Estimates from a network trained on simulations for materials that may not exist (not simulated directly).

We ran ML-r²SCAN+rVV10 on a (211)-oriented ZnHg3Te4 surface (I-42m) (from the bulk band edges) and found that its VBM depth below vacuum is 5.11 eV.

We ran ML-r²SCAN with hybrid band edges on a Sm0.8La0.2O1.5/Ge gate stack (remark: a learned potential made the glass; this method failed a lab check; 4f levels left out) and found that its conduction band offset (Sm0.8La0.2O1.5 minus Ge) is 2.43 eV.

When W3Sc (C2/m) is calculated with ML-r2SCAN, the rigidity modulus is 87 GPa.

When an Au (001)/K-terminated cubic perovskite-type KMgF3 (001) stack is calculated with ML-r²SCAN+rVV10 (remark: this method failed a lab check), the interfacial cleavage energy is 0.35 J/m^2.

We ran ML-r2SCAN on the (Ir_Pt + Pt_Ir) defect complex in Pt4Ir3Al2Mg2Sr4 (C2/c) (charge: 0) and found that its antisite pair formation energy (nearby sites) is 0.04 eV.

We ran ML-r²SCAN+rVV10 on amorphous Ni81Y19 oxide (remark: a learned potential made the glass) and found that its density is 5.62 g/cm³.

We ran ML-r2SCAN on a-Si0.58Al0.26Y0.16O1.79 (remark: a learned potential made the glass) and found that its static relative permittivity εr is 6.67.

When the interface between Lu3Si5 and c-BN (001) is calculated with ML-r²SCAN with HSE06 band edges (remark: this method failed a lab check), the electron barrier height is 3.32 eV.